Approximate values from a learned model for possibly hypothetical materials (not first-principles results).

| formula | space group | method | unscreened Drude plasma energy [eV] |
|---|---|---|---|
| In$_{6}$C$_{2}$P$_{3}$Se | R3m, No. 160 | ML-r2SCAN meta-GGA | 2.2 |
| Rh$_{4}$In$_{7}$La$_{3}$ | C2/m, No. 12 | ML-r2SCAN meta-GGA | 3.2 |
| Au$_{3}$NiTa$_{2}$ | P4mm, No. 99 | ML-r2SCAN meta-GGA | 4.2 |
| Sn$_{2}$Ge$_{3}$Se | P$\bar{3}$m1, No. 164 | ML-r2SCAN meta-GGA | 1.9 |
| Sc2TiNbN4 | P2/m | ML-r2SCAN meta-GGA | 5.7 |
| AlGa$_{8}$Fe$_{2}$ | P4/mmm, No. 123 | ML-r2SCAN meta-GGA | 3.4 |
| Al$_{3}$Be$_{7}$Co$_{6}$ | P4/mmm, No. 123 | ML-r2SCAN meta-GGA | 3.6 |
| Al$_{3}$Ag$_{6}$La | P1, No. 1 | ML-r2SCAN meta-GGA | 3.8 |
| Pd$_{2}$Bi$_{3}$Ge$_{3}$ | Cmcm, No. 63 | ML-r2SCAN meta-GGA | 4.2 |
| GaIn$_{3}$Ir$_{4}$W$_{4}$ | P$\bar{4}$3m, No. 215 | ML-r2SCAN meta-GGA | 2.2 |
| Zn$_{2}$AuMg | Fm$\bar{3}$m, No. 225 | ML-r2SCAN meta-GGA | 8.8 |
| Au$_{3}$CaAs | I4mm, No. 107 | ML-r2SCAN meta-GGA | 4.4 |
| AlIr$_{2}$TaY | I$\bar{4}$m2, No. 119 | ML-r2SCAN meta-GGA | 3.5 |
| SnMgY$_{2}$Ge | Pmmn, No. 59 | ML-r2SCAN meta-GGA | 2.0 |
| Ag$_{2}$Ti$_{6}$Ta$_{5}$N$_{7}$ | Cmmm, No. 65 | ML-r2SCAN meta-GGA | 3.3 |
| Ti$_{3}$GeN | Cmcm, No. 63 | ML-r2SCAN meta-GGA | 3.3 |
| GaNi$_{2}$BaGe | P4/nmm, No. 129 | ML-r2SCAN meta-GGA | 4.1 |
| LaNiSi2 | Cmcm | ML-r2SCAN meta-GGA | 4.2 |
| Sn$_{5}$GaSr | R$\bar{3}$m, No. 166 | ML-r2SCAN meta-GGA | 4.4 |
| Sc$_{3}$Ag$_{2}$As | Cmmm, No. 65 | ML-r2SCAN meta-GGA | 3.2 |
| MoCu$_{2}$In | P4/mmm, No. 123 | ML-r2SCAN meta-GGA | 5.0 |
| Cu$_{2}$Y$_{5}$Sb | I4/mcm, No. 140 | ML-r2SCAN meta-GGA | 2.1 |
| CoMo$_{5}$Ta$_{6}$ | Immm, No. 71 | ML-r2SCAN meta-GGA | 4.8 |
| Zn$_{11}$CuCa | C2/m, No. 12 | ML-r2SCAN meta-GGA | 6.2 |
| Al$_{3}$PdRhNiY$_{3}$ | P$\bar{6}$, No. 174 | ML-r2SCAN meta-GGA | 3.7 |
| CsNiCuP2 | I-4m2 | ML-r2SCAN meta-GGA | 4.5 |
| ThTb$_{3}$N$_{4}$ | Cmmm, No. 65 | ML-r2SCAN meta-GGA | 4.5 |
| Ta$_{49}$Si$_{15}$ | P1, No. 1 | ML-r2SCAN meta-GGA | 1.7 |
| Sn$_{6}$PdLa$_{2}$ | Amm2, No. 38 | ML-r2SCAN meta-GGA | 3.6 |
| InMg3Pd12 | P4/mmm | ML-r2SCAN meta-GGA | 5.1 |
| GaPtCa$_{2}$B$_{2}$N$_{2}$ | P$\bar{4}$m2, No. 115 | ML-r2SCAN meta-GGA | 3.9 |
| Au$_{7}$HgFe$_{3}$Zn$_{36}$ | I4/mmm, No. 139 | ML-r2SCAN meta-GGA | 4.5 |